Surrogate-model predictions

4H-SiC (P63mc), Bi on Si's site next to Cl on C's site / ML-estimated HSE06 / binding energy (positive if they attract) (Fermi level at the conduction band's bottom) 1.01 eV
HfZrO4 (Pc), Mg on Zr's site next to Si on Hf's site, an ordered alloy / ML-HSE06 / binding energy (positive if they attract) (Mg_Zr(-2) + Si_Hf(-1) → Mg_Zr–Si_Hf(-3)) 0.12 eV
α-SnO, arsenic-gallium pair (As_Sn–Ga_Sn) / ML-predicted HSE06 / binding energy (positive if they attract) (As_Sn(+1) + Ga_Sn(-1) → As_Sn–Ga_Sn(0)) 0.31 eV
hexagonal GaN, germanium-gallium pair (Ge_Ga–Ga_i) / ML-estimated HSE06 / binding energy (positive if they attract) (Ge_Ga(+1) + Ga_i(+3) → Ge_Ga–Ga_i(+4)) -1.53 eV
diamond-cubic Ge, sulfur-lithium pair (S_Ge–Li_i) / ML-predicted HSE06 / binding energy (positive if they attract) (S_Ge(0) + Li_i(+1) + 2 e⁻ → S_Ge–Li_i(-1)) 0.65 eV
α-Al2O3 (R-3c), Se on O's site next to interstitial N / ML-estimated HSE06 / binding energy (positive if they attract) (Se_O(+1) + N_i(+1) → Se_O–N_i(+2)) 0.75 eV
wurtzite ZnO, manganese-sodium pair (Mn_Zn–Na_Zn) / surrogate HSE06 / binding energy (positive if they attract) (Mn_Zn(+1) + Na_Zn(-1) → Mn_Zn–Na_Zn(0)) 0.7 eV
zinc-blende InP (F-43m), Cl on P's site next to interstitial N / ML-predicted HSE06 / binding energy (positive if they attract) (Fermi level at mid-gap) 1.13 eV
cubic diamond (C), bismuth-germanium pair (Bi_C–Ge_C) / ML-predicted HSE06 / binding energy (positive if they attract) (Bi_C(+1) + Ge_C(0) + h⁺ → Bi_C–Ge_C(+2)) -1.9 eV
monoclinic HfO2 (P21/c), As on O's site next to Sc on Hf's site / ML-estimated HSE06 / binding energy (positive if they attract) (As_O(+1) + Sc_Hf(-1) → As_O–Sc_Hf(0)) 0.64 eV
wurtzite BeO, fluorine-sulfur pair (F_O–S_O) / ML-HSE06 / binding energy (positive if they attract) (F_O(+1) + S_O(+2) → F_O–S_O(+3)) -0.96 eV
h-BN (P63/mmc), Hf on B's site next to interstitial Ni / ML-predicted HSE06 / binding energy (positive if they attract) (between neutral defects) 1.62 eV
α-quartz GeO2 (P3121), Se on O's site next to Ti on Ge's site / estimated HSE06 / binding energy (positive if they attract) (Se_O(+1) + Ti_Ge(0) → Se_O–Ti_Ge(+1)) 0.3 eV
InGaZnO4 (P2/m), Al on Zn's site next to As on Ga's site, an ordered alloy / ML-predicted HSE06 / binding energy (positive if they attract) (Al_Zn(+1) + As_Ga(0) → Al_Zn–As_Ga(+1)) 0.08 eV
quartz (SiO2) (P3_221), fluorine-sodium pair (F_O–Na_i) / surrogate HSE06 / binding energy (positive if they attract) (between neutral defects) 4.2 eV
β-Ga2O3, molybdenum-copper pair (Mo_Ga–Cu_i) / ML-estimated HSE06 / binding energy (positive if they attract) (Mo_Ga(+2) + Cu_i(+2) → Mo_Ga–Cu_i(+4)) -1.16 eV